Output of a DFT surrogate for known or invented materials:

Mg8InAl15Sn8N32 (space group I-4) was studied in ML-r²SCANh, where its formation energy per atom equals -1.0 eV atom⁻¹.
Within ML-r²SCAN with HSE06 band edges, Si on Sb's site in AlSbO4 (space group P3121) (remark: further charges may be stable) is found to have a (-/0) thermodynamic transition level above the valence band edge of 2.5 eV.
Within ML-r²SCAN+U and HSE06, cubic cesium nickel fluoride (CsNiF3) (space group Pm-3m, #221) is found to have an optical permittivity ε_opt of 2.5.
Within ML-r²SCAN+rVV10, amorphous Sn87Hf10Pb3 oxide (remark: a learned potential made the glass) is found to have a per-atom formation energy of -1.9 eV atom⁻¹.
Within ML-r2SCAN meta-GGA, orthorhombic lithium orthothiostannate (Li4SnS4) (space group Pnma, #62) (remark: without LO-TO splitting) is found to have a highest phonon wavenumber at q = 0 (without LO–TO splitting) of 448 cm^-1.
a-Si0.93Sc0.07OxNy (N/(N+O) = 0.36) was studied in ML-r2SCAN meta-GGA (remark: a learned potential made the glass), where its estimated E_gap (incl. tail states) equals 3.2 eV.
Within ML-r²SCAN+rVV10 with HSE06 band edges, the monolayer SnSe/HfSiS interface (remark: this method failed a lab check) is found to have an n-type Schottky barrier of 1.3 eV.
the monolayer GeSe/Ru(10-10) interface was studied in ML-r²SCAN+rVV10, where its energy per unit area to separate the interface into unrelaxed slabs equals 3.9 J m-2.
Cr substituting for Mg (Cr_{Mg}) in schafarzikite-type MgSb2O4 (in the growth limit that most favours this defect) was studied in ML-r²SCAN with HSE06 band edges (remark: further charges may be stable), where its formation energy for EF in the middle of the band gap equals 0.4 eV.
Within ML-r²SCAN+rVV10, a-Ga31In38Se24Si7 (remark: a learned potential made the glass) is found to have an E of 49 GPa.
NiAs-type rhodium monotelluride was studied in ML-r2SCAN meta-GGA, where its direction-averaged coefficient of linear thermal expansion (CLTE) at 300 K equals 14 ×10⁻⁶ K⁻¹.
Within ML-HSE06+SOC, In0.125Ga0.875As/In0.25Al0.75P on GaP0.875Sb0.125(001) (remark: this method failed a lab check) is found to have a CBO (In0.25Al0.75P − In0.125Ga0.875As) of -0.1 eV.
Ta5Ga4 (space group P63/mcm) was studied in ML-r2SCAN meta-GGA, where its estimated energy band gap equals 0.0 eV.
hexagonal LaKSe2 (space group P6_3/mmc, #194) was studied in ML-DD-r²SCANH, where its estimated energy band gap equals 3.7 eV.
NiGaFeO4 (space group P4122) was studied in ML-r2SCAN meta-GGA (remark: without LO-TO splitting), where its highest phonon wavenumber at q = 0 (without LO–TO splitting) equals 696 cm^-1.
Within ML-r2SCAN meta-GGA, a tetragonal InY3La12(211) slab (space group P4/mmm, #123) is found to have an electron work function of 2.9 eV.